Approximate values from a learned model for real and hypothetical materials (not simulated directly).

Pt6RhSe12S2 in P21/m; ML-r²SCAN+rVV10; cell volume per atom: 20.6 Å³ per atom